Estimates from a network trained on simulations:

Within ML-HSE06, the (10-14) surface of rhombohedral Rb2BaMo2O8 (#166) (from the bulk band edges) is found to have an ionization potential of 7.7 eV.

A copper vacancy defect in monoclinic Cu2TiS3 (#9) was studied in ML-r2SCAN with HSE06 band edges (remark: further charges may be stable), where its transition level above valence band (0/-1) equals 0.0 eV.

Within ML-r2SCAN+U, CuW2PO6 (R3) is found to have a mean electron effective mass of 1.6 electron masses.

Within ML-HSE06, orthorhombic Ag2SnGeS4 (#31) is found to have an estimated band gap of 2.2 eV.

A native yttrium interstitial in monoclinic YDS (#12) (in the growth that favours it most) was studied in ML-r2SCAN with HSE06 band edges (remark: further charges may be stable), where its formation energy with Fermi level in mid gap equals 1.8 eV.

rhombohedral Mg2AlNpO6 (#146) was studied in ML-r2SCAN+U+rVV10, where its shear modulus equals 87 GPa.

the GaP0.6875As0.3125/Al0.25Ga0.75As0.3125P0.6875 interface, pseudomorphic on GaAs(001) was studied in ML-HSE06+SOC (remark: this method failed a lab check), where its electron barrier from the first layer into the second equals -0.1 eV.

Within ML-r2SCAN, monoclinic Ba5Sb2O2 (#12) is found to have a static dielectric constant of 23.

monolayer GeSe contacted by Ga(010) was studied in ML-r2SCAN+rVV10 with HSE06 band edges (remark: this method failed a lab check), where its electron barrier equals 0.9 eV.

hexagonal TaFe3Al4 (#187) was studied in ML-r2SCAN, where its shear modulus equals 73 GPa.

the Rh(001)/BaO-ended BaTiO3(001) (cubic perovskite type) interface was studied in ML-r2SCAN+rVV10 with HSE06 band edges, where its electron barrier equals 1.5 eV.

A dilute W solute in Ti (P63/mmc) was studied in ML-r2SCAN, where its heat of solution from its element equals 0.8 eV.

tetragonal Ag2WSe4 (#121) was studied in ML-r2SCAN, where its electronic permittivity by r2SCAN equals 6.8.

Within ML-r2SCAN, Fe–Co–B amorphous alloy (77 at.% Fe, 14 at.% Co and 9 at.% B) (remark: a learned potential made the glass; the modulus is about 15% above a fully relaxed glass's) is found to have a Young's modulus of 155 GPa.

Within ML-r2SCAN+rVV10, monoclinic Y2Hf2Te2N2I3F (#11) is found to have a formation energy of -1.9 eV per atom.

Within ML-HSE06, monoclinic BaHgP2O7 (#4) is found to have an electronic permittivity of 2.9.